ML-r2SCAN meta-GGA predicts that the (111) facet of Rh2PdCu9 [P4/mmm] has an adsorption energy of C by r2SCAN of 2.4 eV.

ML-RPBE gives the (10-12) facet of Nb2Ir2Os2PtRh [P-3] an adsorption energy of H by RPBE of -0.6 eV.